Surrogate-model predictions

| Formula | Theory | Remark | Result |
|---|---|---|---|
| P42/mnm IrO2(110) on Fm-3m NiSi2(110) | ML-estimated r2SCAN+rVV10 | - | separation work 2.79 J m⁻² |
| LaSn₃(111) on BaTiSi₃O₉(0001) | ML-estimated r2SCAN+rVV10 | this method failed a lab check: work of separation | separation work 1.41 J m⁻² |
| Sc(0001)/YB-terminated YB₂(11−21) | ML-estimated r2SCAN+rVV10 | this method has passed no lab check, and failed one on pairs that react | ideal work of separation (W_sep) 3.18 J m⁻² |
| HfSi₂(001) on Ag(100) | ML-estimated r2SCAN+rVV10 | - | separation work 2.01 J m⁻² |
| ZrAl₃(001) on monoclinic Al₂O₃(100) | ML-estimated r2SCAN+rVV10 | this method failed a lab check: work of separation | separation work 0.74 J m⁻² |
| TbPO₄(110) on MgAl₂C₂(0001) | ML-estimated r2SCAN+rVV10 | - | separation work 1.3 J m⁻² |
| RuAl₂(001) on Cs₂Se₃(110) | ML-estimated r2SCAN+rVV10 | - | separation work 0.93 J m⁻² |
| YGe(001) on PtTe₂(0001) | ML-estimated r2SCAN+rVV10 | - | separation work 0.96 J m⁻² |
| BeF₂(10-11) on NdCuS₂(001) | ML-estimated r2SCAN+rVV10 | - | separation work 0.84 J m⁻² |
| Pm-3m SrHg(100) on Fm-3m Ir(100) | ML-estimated r2SCAN+rVV10 | - | separation work 3.41 J m⁻² |
| Pnma PtGe(101) on Im-3m V(110) | ML-estimated r2SCAN+rVV10 | - | separation work 4.29 J m⁻² |
| BaZrN₂(001) on BiCuS₂(001) | ML-estimated r2SCAN+rVV10 | - | separation work 0.77 J m⁻² |